Values estimated by a neural network for possibly hypothetical materials

ZrSc3TiCN4 (P3) by ML-r2SCAN meta-GGA (remark: without LO-TO splitting) => highest optical phonon frequency at Γ 667 1/cm
Rb₂Pb(CO₃)₂ (R3̄m) by ML-r2SCAN0 (remark: without LO-TO splitting) => highest optical phonon frequency at Γ 1484 1/cm